# Output of a DFT surrogate (not calculations)

ML-DFT-r2SCAN predicts that SnTi4Zn5 (P4/mmm) has a predicted band gap of 0.00 eV. ML-DFT-r2SCAN gives InFe7Ni2Ir3O3 (P2_1/m) a predicted band gap of 0.00 eV. ML-r2SCAN+U gives Na2Hf3Mn3Ag4O12 (P4_1) a predicted band gap of 1.42 eV. ML-DFT-r2SCAN predicts that BTa5Zn (Cm) has a predicted band gap of 0.00 eV.